Estimated by a model fitted to DFT

α-Al2O3, F_i-O_i complex
functional: ML-estimated HSE06
remark: shallow levels aren't counted
transition level for -1/-3 relative to the VBM: 4.52 eV